This document contains no calculations or measurements, only machine-learned estimates of what each named method would give. Some random noise has been added.

For the H(As)-Ag(Al) associate in B3 AlAs, the ML-DFT-HSE06 pairing energy (isolated defects minus complex) for neutral defects is about 2.0 eV.
Using ML-DFT-r2SCAN, we find that the interface segregation energy (lowest-energy interface site minus semiconductor bulk site) for the TiPt<sub>8</sub>/Si (110) heterointerface hosting P occupying one Si site (remark: an idealized interface) is about -0.9 eV.
Note on a defect pair of a sulfur interstitial defect and substitutional iron in Ge (germanium): binding energy (positive if they attract) (between neutral defects) with ML-DFT-HSE06 is 1.4 eV.
For Mo-terminated rhombohedral MoB2-structured MoB<sub>2</sub> (0001) coated with Au (111), with H at a coverage of 3/4 ML at the boundary (remark: not checked against measurements), the relaxed adhesion energy (work per area to split the interface, minimized over which surface keeps the impurity) at the ML-DFT-r2SCAN level of theory is 2.03 J/m^2.
The predicted binding energy (neutral defects, isolated defects minus complex) for Al on W's site next to Fe on W's site in 2H-WSe2 (P63/mmc), using ML-DFT-HSE06, is about 0.91 eV.
The incremental interstitial binding energy for Ge containing an interstitial Cr atom attached to the vacancy-centred Zn4V cluster (remark: all defects neutral), according to ML-DFT-HSE06, is about 2.01 eV.
Checked the ML-DFT-r2SCAN energy of segregation (dopant at the optimal interface site minus dopant in the semiconductor) for an interstitial N atom at the boundary between Ge (110) and a film of Rh (remark: an idealized interface) and got -1.5 eV.
ML-DFT-HSE06 predicts the binding energy for neutral pair from neutral constituents (positive if bound) for the vacancy–Cd complex (V(P)–Cd(In)) in indium phosphide to be 1.93 eV.
For the Ni (111)/zircon-structured ZrSiO<sub>4</sub> (101) interface with Cl at a dose of 3.4e14 cm^-2 (remark: this method failed a lab check: a work of adhesion's change between two substrates), the relaxed work of separation expected from ML-r²SCAN+rVV10 is 0.4 J/m^2.
The interstitial trapping energy that ML-DFT-HSE06 assigns to an interstitial Fe atom attached to a vacant site bordered by four Be in substitutional positions in Si-I (remark: all defects neutral) is 2.0 eV.
The impurity-modified work of separation obtained with ML-r²SCAN+rVV10 for the Ta (110)/Fe2P-structured Pd<sub>2</sub>Si (10-11) boundary decorated with 7.0 atoms/nm² of P (remark: this method has passed no lab check, and failed one on pairs that react) is 2.08 J/m^2.
Note on Pt on Ge's site next to interstitial Cr in zinc-blende SiGe (F-43m, an ordered alloy): pair binding energy for neutral defects (isolated defects minus complex) with ML-DFT-HSE06 is 1.7 eV.
This section concerns substitutional As on the S site with a single Cr atom replacing Mo as its nearest neighbour in 1L MoS<sub>2</sub>, whose neutral-pair binding energy in ML-DFT-HSE06 is 0.9 eV.
System: the Y<sub>3</sub>Si<sub>5</sub>/Ge (100) interface with an interstitial Ta atom (remark: an idealized interface); functional: ML-DFT-r2SCAN; best-site segregation energy: -3.0 eV.
